β-Al0.75In0.5Ga0.75O3/β-Al1.5In0.25Ga0.25O3 on β-Al1.5In0.25Ga0.25O3(010)
functional: an ML model of a dielectric-dependent hybrid with spin–orbit coupling
remark: this method failed a lab check
conduction band offset ΔE_c (positive if lower in β-Al0.75In0.5Ga0.75O3): 1.11 eV

β-AlGaO3/β-Al0.75In0.25GaO3 on β-Al1.25In0.25Ga0.5O3(010)
functional: an ML model of a dielectric-dependent hybrid with spin–orbit coupling
remark: this method failed a lab check
conduction band offset ΔE_c (positive if lower in β-AlGaO3): -0.62 eV

SrSnO3/La0.5Bi0.5ScO3 on BaSn0.5Ti0.5O3(001)
functional: an ML model of a dielectric-dependent hybrid with spin–orbit coupling
remark: this method failed a lab check
conduction band offset ΔE_c (positive if lower in SrSnO3): 0.99 eV

K0.5Ag0.5TaO3–NaNbO3 heterointerface, strained to BaTiO3 (001)
functional: an ML model of a dielectric-dependent hybrid with spin–orbit coupling
remark: this method failed a lab check
conduction band offset ΔE_c (positive if lower in K0.5Ag0.5TaO3): -0.48 eV

K0.5Ag0.5Ta0.75Nb0.25O3/SrSnO3 on LaScO3(001)
functional: an ML model of a dielectric-dependent hybrid with spin–orbit coupling
remark: this method failed a lab check
conduction band offset ΔE_c (positive if lower in K0.5Ag0.5Ta0.75Nb0.25O3): 0.26 eV

LaAl0.25In0.75O3–LaScO3 heterointerface, strained to BaSn0.75Ti0.25O3 (001)
functional: an ML model of a dielectric-dependent hybrid with spin–orbit coupling
remark: this method failed a lab check
conduction band offset ΔE_c (positive if lower in LaAl0.25In0.75O3): 0.72 eV

BaTiO3–Sr0.5Pb0.5HfO3 heterointerface, strained to SrSnO3 (001)
functional: an ML model of a dielectric-dependent hybrid with spin–orbit coupling
remark: this method failed a lab check
conduction band offset ΔE_c (positive if lower in BaTiO3): 1.53 eV

β-AlGaO3–β-(Al0.375Ga0.625)2O3 heterointerface, strained to β-Al0.75Ga1.25O3 (−201)
functional: an ML model of a dielectric-dependent hybrid with spin–orbit coupling
remark: this method failed a lab check
conduction band offset ΔE_c (positive if lower in β-AlGaO3): -0.26 eV